Rough figures, taken from calculations and perturbed at random

Within approximate r2SCAN, Bᵢ diffusion in wurtzite zinc(II) oxide (q = +3) is found to have a ΔE_m for migration in the (0 0 1) plane of 1.35 eV.
Be migration by the vacancy mechanism in GaP (F-43m) (zinc-blende, on Ga's site, paired with a vacancy of Ga, charge -4) was studied in approximate r2SCAN (remark: The guest and the vacancy have formal charges of one sign, so they may repel, and be kept together only by the definition), where its 3D migration barrier equals 2.14 eV.
Liᵢ diffusion in zinc-blende gallium(III) arsenide (q = +1) was studied in approximate r2SCAN, where its 3D migration barrier equals 0.54 eV.
Within approximate r2SCAN, Moᵢ diffusion in zircon-type hafnium orthosilicate (q = +2, unpaired electrons: 2) is found to have a migration barrier E_m in the [0 0 1] direction of 1.22 eV.
V(P)-mediated S(P) diffusion in zinc-blende indium(III) phosphide (q = +2) was studied in approximate HSE06 (remark: The guest and the vacancy have formal charges of one sign, so they may repel, and be kept together only by the definition), where its 3D migration barrier equals 2.19 eV.
Interstitial vanadium diffusion in corundum aluminium oxide (q = +2, unpaired electrons: 3) was studied in approximate r2SCAN, where its migration barrier E_m in the [0 0 1] direction equals 3.3 eV.
Within approximate r2SCAN, Mgᵢ diffusion in rutile stannic oxide (q = +2) is found to have a migration barrier E_m in the [0 0 1] direction of 0.64 eV.
Within approximate r2SCAN, Co migration by the interstitial mechanism in Y3Al5O12 (Ia-3d) (garnet, charge +3, unpaired electrons: 4) is found to have a 3D migration barrier of 1.79 eV.
Niᵢ diffusion in zinc-blende boron arsenide (q = 0) was studied in approximate r2SCAN, where its 3D migration barrier equals 0.82 eV.
Na migration by the interstitial mechanism in GeO2 (P42/mnm) (rutile, charge +1) was studied in approximate HSE06, where its migration barrier E_m in the [0 0 1] direction equals 0.38 eV.
Moᵢ diffusion in diamond-cubic germanium (q = +1, unpaired electrons: 1) was studied in approximate r2SCAN (remark: The search reached its limit of time before it had tried every likely hop, so a lower path is likelier than usual; The program warned of excitonic_instability at the lowest form or on the highest hop, so an electronic state may not be the lowest; If the spin changes on the way, to 3 unpaired electrons, the barrier in r2SCAN could be as low as 0.68 eV; If the spin changes on the way, to 5 unpaired electrons, the barrier in r2SCAN in the smaller cell could be as low as 0.83 eV), where its 3D migration barrier equals 0.7 eV.
Within approximate r2SCAN, Br migration by the interstitial mechanism in HfZrO4 (Pc) (ordered ferroelectric, charge +1) is found to have a migration barrier E_m in the [0 0 1] direction of 1.43 eV.
Mnᵢ diffusion in diamond-cubic carbon (q = 0, unpaired electrons: 1) was studied in approximate r2SCAN (remark: If the spin changes on the way, to 3 unpaired electrons, the barrier in r2SCAN could be as low as 1.38 eV; If the spin changes on the way, to 3 unpaired electrons, the barrier in HSE06 could be as low as 0.82 eV), where its 3D migration barrier equals 1.17 eV.
Within approximate HSE06, Arᵢ diffusion in rutile titania (q = 0) (remark: In r2SCAN a form with the displaced host atom further from the guest, or the host further rearranged, lies up to 0.3 eV below the lowest compact form) is found to have a migration barrier E_m in the [0 0 1] direction of 0.93 eV.
Feᵢ diffusion in zinc-blende boron nitride (q = 0, unpaired electrons: 2) was studied in approximate r2SCAN, where its 3D migration barrier equals 0.84 eV.
Ptᵢ diffusion in hexagonal lanthanum(III) oxide (q = 0) was studied in approximate r2SCAN, where its ΔE_m for migration in the (0 0 1) plane equals 1.46 eV.